# A fitted model's guesses (not simulated directly)

In0.5Al0.5As0.6875Sb0.3125/InxAl1−xAs (x = 0.75) heterostructure, strained to GaSb (001) by ML-HSE06 with spin–orbit coupling (remark: this method failed a lab check) -> hole barrier from the first layer into the second 0.13 eV